Rough figures, taken from calculations and perturbed at random

approximate HSE06 predicts that Fe on Ga's site next to In on Ga's site in wurtzite GaN has a ε(+1/0) − E_V of -0.43 eV.
approximate HSE06 predicts that a Mg atom occupying a Si site beside a C_Si substitution in β-Si3N4 has a transition level above valence band (0/-1) of 2.05 eV.
approximate HSE06 predicts that F on O's site next to Ti on Hf's site in o-HfO2 [Pca21] has a transition level above valence band (0/-1) of 5.19 eV.
approximate HSE06 predicts that the Si-on-Al substitution and B on the Al sublattice side by side in wurtzite AlN has a transition level above valence band (+1/0) of 5.09 eV.